Machine-learning estimates, not calculations

{"formula": "tetragonal Ti₂N (110)/hexagonal GaS (0001)", "xc": "estimated r2SCAN+rVV10", "remark": "this method failed a lab check: work of separation", "work of separation [J/m²]": 2.55}